At the ML-r2SCAN+rVV10 level, amorphous Ge29Sb24As4Te43 (remark: a learned potential made the glass) shows a Young's modulus of 27 GPa.
According to ML-r2SCAN+rVV10, germanium-tellurium-sulfur glass (8 at.% Ge, 46 at.% Te and 46 at.% S) (remark: a learned potential made the glass) has a Young's modulus of 17 GPa.
According to ML-r2SCAN+rVV10, Ta$_{12.4}$Mg$_{7.5}$Nb$_{6.5}$Si$_{6.2}$O$_{67.3}$ glass (remark: a learned potential made the glass) has a Young's modulus of 87 GPa.
At the ML-r2SCAN+rVV10 level, Ge$_{30.6}$Mg$_{4.2}$O$_{65.3}$ glass (remark: a learned potential made the glass) shows a Young's modulus of 54 GPa.
At the ML-r2SCAN+rVV10 level, Si$_{15}$Ta$_{12.5}$Al$_{4.5}$O$_{68}$ glass (remark: a learned potential made the glass) shows a Young's modulus of 72 GPa.
At the ML-DFT (r2SCAN) level, titanium-lanthanum-boron glass (49 at.% Ti, 5 at.% La and 46 at.% B) (remark: a learned potential made the glass; the modulus is about 15% above a fully relaxed glass's) shows a Young's modulus of 175 GPa.
At the ML-r2SCAN+rVV10 level, Si$_{25.5}$Ca$_{10.2}$Zr$_{3.5}$O$_{45.5}$N$_{15.2}$ glass (remark: a learned potential made the glass) shows a Young's modulus of 98 GPa.
According to ML-r2SCAN+rVV10, Ta$_{22.4}$La$_{8.7}$O$_{68.9}$ glass (remark: a learned potential made the glass) has a Young's modulus of 86 GPa.
At the ML-DFT (r2SCAN) level, non-crystalline iron-cobalt-boron-carbon (47 at.% Fe, 29 at.% Co, 14 at.% B and 10 at.% C) (remark: a learned potential made the glass; the modulus is about 15% above a fully relaxed glass's) shows a Young's modulus of 178 GPa.
According to ML-r2SCAN+rVV10, Nb$_{10.9}$Zr$_{9.6}$Si$_{8.9}$La$_{2.6}$O$_{68.1}$ glass (remark: a learned potential made the glass) has a Young's modulus of 83 GPa.
According to ML-r2SCAN+rVV10, (Sn$_{0.65}$Ti$_{0.35}$)O$_{2}$ glass (remark: a learned potential made the glass) has a Young's modulus of 126 GPa.
According to ML-r2SCAN+rVV10, Hf$_{24.6}$Al$_{5.1}$Ti$_{4.4}$O$_{65.8}$ glass (remark: a learned potential made the glass) has a Young's modulus of 149 GPa.